Approximate values from a learned model for materials that may not exist (not calculations).

At the ML-r2SCAN with HSE06's shift level, amorphous Si0.72B0.21Zr0.07O1.895 (remark: a learned potential made the glass; this method failed a lab check) shows a predicted E_Tauc of 6.42 eV.

At the ML-r2SCAN with HSE06's shift level, amorphous P26Ge9Se65 (remark: a learned potential made the glass; this method failed a lab check) shows a predicted E_Tauc of 1.72 eV.

At the ML-r2SCAN with HSE06's shift level, amorphous Zr0.19Sb0.51Te0.05Se0.25 (remark: a learned potential made the glass; this method failed a lab check) shows a predicted E_Tauc of 0.81 eV.

At the ML-r2SCAN with HSE06's shift level, amorphous HfZrAlOxNy (Hf:Zr:Al = 47:30:23, O:N = 50:50) (remark: a learned potential made the glass; this method failed a lab check) shows a predicted E_Tauc of 3.27 eV.

At the ML-r2SCAN with HSE06's shift level, amorphous W0.61Ge0.12Te0.27 (remark: a learned potential made the glass; this method failed a lab check) shows a predicted E_Tauc of 2.04 eV.

According to ML-r2SCAN with HSE06's shift, amorphous P0.49Ta0.47Te0.04O2.48 (remark: a learned potential made the glass; this method failed a lab check) has a predicted E_Tauc of 4.67 eV.

According to ML-r2SCAN with HSE06's shift, amorphous Sn0.34Ti0.26W0.24Te0.16O2.24 (remark: a learned potential made the glass; this method failed a lab check) has a predicted E_Tauc of 3.79 eV.

According to ML-r2SCAN with HSE06's shift, amorphous Hf0.69Ge0.12Ba0.11Si0.08O1.89 (remark: a learned potential made the glass; this method failed a lab check) has a predicted E_Tauc of 5.50 eV.